Note: every value here is a machine-learned estimate of the named method's result; none was calculated or measured. Some random noise has been added.

Next is Al3Sc(111) on Ta2C(0001) with O impurities at 2.8e14 cm⁻² between them (remark: this method has passed no lab check, and failed one on pairs that react), where estimated r2SCAN+rVV10 puts the relaxed work of separation (cost per unit area of detaching the film, with the impurity on the more favourable face) at 2.98 J/m^2.
At the estimated r²SCAN level, the relaxed separation work (lower of the values for leaving the impurity on the film or on the substrate) for the Rh(111)/CaCO3(10-14) junction incorporating 2.5e14 atoms/cm² of H (remark: not checked against measurements) is 0.3 J/m^2.
Estimated r2SCAN+rVV10 interfacial work of separation (both surfaces relaxed, impurity retained by the one that binds it more strongly) for the Pb(001)/Si-terminated Mo3Si(110) interface with 11.9 C atoms per square nanometre (remark: this method has passed no lab check, and failed one on pairs that react): 0.9 J/m^2.
The estimated r²SCAN prediction for the relaxed work of separation (cost per unit area of detaching the film, with the impurity on the more favourable face) of Ni(111) in contact with N-terminated Ta2N(11-21) across an interface containing N impurities at 1.3e15 cm⁻² (remark: not checked against measurements) is 2.08 J/m^2.
The estimated r2SCAN+rVV10 data give the relaxed work of adhesion for the interface between Ag(001) and polar orthorhombic hafnia-structured ZrO2(100) containing 8.7e14 F atoms per square centimetre (remark: this method failed a lab check: a work of adhesion's change between two substrates) as 1.6 J/m^2.
In the case of the Pd(001)/MoO2(100) junction incorporating 8.5 atoms/nm² of N (remark: not checked against measurements), the relaxed separation energy per unit area from estimated r²SCAN is 0.3 J/m^2.
Density functional theory with estimated r²SCAN puts the relaxed work of separation (cost per unit area of detaching the film, with the impurity on the more favourable face) for ZnF2(110) covered first with 8.1 atoms/nm² of B and then with CuAu(101) (remark: not checked against measurements) at 0.17 J/m^2.
Using estimated r2SCAN+rVV10, we find that the relaxed film-substrate work of separation for the Mo(110)/Hf-terminated SrHfO3(101) stack with 13.6 atoms of O per square nanometre between the layers (remark: this method failed a lab check: a work of adhesion's change between two substrates) is 1.0 J/m^2.
The estimated r2SCAN+rVV10 result for the relaxed work of adhesion of β-gallia-structured Ga2O3(100) covered first with 0.92 ML of N and then with Sn(100) (remark: this method failed a lab check: a work of adhesion's change between two substrates) is 0.54 J/m^2.
The short answer is that the estimated r²SCAN relaxed separation work for the Ga(010)/MgF2(110) stack with Ti at a dose of 1.3e15 cm^-2 between the layers (remark: not checked against measurements) is about 0.51 J/m^2.
For Al(111) on MgB-terminated MgB2(10-14) with O at an areal density of 5.8 nm^-2 trapped beneath the film (remark: this method has passed no lab check, and failed one on pairs that react), the estimated r2SCAN+rVV10 film-substrate work of separation (including relaxation, with the impurity remaining on the surface where it is more stable) is 2.0 J/m^2.
The relaxed film-substrate work of separation that estimated r²SCAN assigns to the interface between Al(111) and MoSi2(101) containing N at 0.17 monolayer coverage (remark: not checked against measurements) is 1.7 J/m^2.
Evaluating the interfacial work of separation (both surfaces relaxed, impurity retained by the one that binds it more strongly) for the Ag(111)/Mo-terminated Mo2B(001) interface with N at a coverage of 0.31 ML (remark: this method has passed no lab check, and failed one on pairs that react) with estimated r2SCAN+rVV10 gives about 2.1 J/m^2.
We consider In(101) on HfSi(111) with 10.4 atoms of O per square nanometre trapped beneath the film (remark: this method has passed no lab check, and failed one on pairs that react), for which the estimated r2SCAN+rVV10 interfacial work of separation is 0.9 J/m^2.
